compound	space group	functional	remark	estimated E_gap [eV]
C₆H₇O₃F	P1	ML-HSE06	-	5.46
NdSm3Cr4Si4O24	P3m1	ML-HSE06	4f levels left out	2.23
AlInSr₂O₅	P1	ML-G0W0 with spin-orbit coupling	-	4.60
GeI₂	P3̄m1	ML-DD-r2SCANH with spin-orbit coupling	-	2.60
Ba2BeS2F2	R3c	ML-HSE06	-	4.26
YbSrNaF₆	P3	ML-HSEsol	-	6.71
Rh₃NiSi₄	R3	ML-HSE06	-	0.00
Hg₄GeTe₅	P2₁	ML-HSE06	-	0.78
Mo₄AlSe₈	F4̄3m	ML-HSE06	-	0.91
C₂H₆N₈O₃Pb	P2₁/c	ML-HSE06	-	4.64
TiMn₂Ag₃Se₆	C2/m	ML-HSE06	-	0.00
NiFeTaSi	F4̄3m	ML-HSE06	-	0.00
Hf₄Sc₂SrTe₁₂	P3̄1m	ML-DD-RSH-CAM with spin-orbit coupling	-	0.86
Ag₃YSe₃	R3̄	ML-HSE06	-	1.59
AgAc₃Li₄I₁₄	P4₂/m	ML-HSE06	-	3.74
Tl₃Li₁₂NaS₈	Ima2	ML-HSE06	-	2.58